Surrogate-model predictions

formula	functional	remark	result
Pm-3m TiRe(100) on Pbam Ca2SnO4(010)	ML-r²SCAN+rVV10	this method failed a lab check: work of separation	ideal work of separation (W_sep) 3.35 J/m²
Cr(110)/KBr(001) stack	ML-r²SCAN+rVV10	this method failed a lab check: a work of adhesion's change between two substrates	separation work 0.33 J/m²